- AgBi3Se5 (C2/m): ML-r2SCAN+rVV10 V/N 27.3 Å3/atom
- SrTe3Pd2 (P3m1): ML-r2SCAN+rVV10 best-axis ρλ 31.0 ×10⁻¹⁶ Ω m²
- Ca3Ce2HfP6 (C2/m): ML-r2SCAN shifted to the HSE06 gap refractive index at a wavelength of 589 nm 3.65
- ordered AgGa0.5Al0.5S2 (I-4): ML-DFT (r2SCAN) polaronic binding energy of a conduction electron 19 meV
- Sc3Sn2Si3P6 (I-43m), C on P's site, in the growth that favours it most: ML-r2SCAN with HSE06 band edges (remark: further charges may be stable) charge-state -1 formation energy (E_F at the VB maximum) 2.15 eV
- Li2MgSiS4 (I-4), evaluated at temperature T = 300 K: ML-DFT (r2SCAN) median free path ℓ of the phonons that carry heat 69 nm
- Mn3Si3IrRu (P-3m1), neutral ruthenium vacancy (V_Ru), ruthenium chemical potential at its upper limit: ML-DFT (r2SCAN) variation of the total magnetic moment 0.05 μ_B
- Rh(111)/delafossite-type PtCoO2(01−12): ML-r2SCAN+rVV10 equilibrium interface separation d_eq 1.93 angstrom
- ordered BaTe0.8S0.2 (Immm): ML-r2SCAN+rVV10 shifted to the HSE06 gap Abbe value 8.6
- CaAlO14 (P63/mcm): ML-DFT (r2SCAN) ε_1 at 633 nm 2.0
- ZnTe/CdMgSe (Cd content 56.25%) heterojunction on ZnTe(001): ML-HSE06+SOC estimated bandgap of ZnTe 2.02 eV
- Li2BeSiO4 (I-4), evaluated at temperature T = 300 K: ML-DFT (r2SCAN) 50% quantile of the κ_L-weighted phonon frequency distribution 123 cm-1